Estimates, from a fitted model

Columns: ML-estimated thermal conductivity κ [W m⁻¹ K⁻¹]; ML-estimated melting point [kelvins]; ML-estimated Youngs modulus [GPa]; ML-estimated bulk modulus B [GPa]; ML-estimated formation enthalpy [eV/atom]
Co₀.₀₀₂Mg₀.₀₀₃Mn₀.₉₇Fe₀.₀₂CO₃ is 4.56, 1302, 115, 110, -1.83
PbS0.34Se0.66 is 1.36, 1298, 69, 52, -0.50
Er2Yb2Lu1.25Y0.75Si6O21 is 3.97, 2156, 189, 150, -3.54
Pd3Se is 4.84, 1122, 91, 130, -0.19
CrSn₂Pb₂S₃F₅ is 0.65, 951, 52, 40, -1.66
SmGaS₃ is 1.28, 1385, 81, 72, -1.66
Hg₀.₉₇Ge₀.₀₃Se is 0.96, 963, 38.0, 53, -0.22
B₀.₈₅Ga₀.₁₅Sb is 60, 1254, 164, 100, 0.12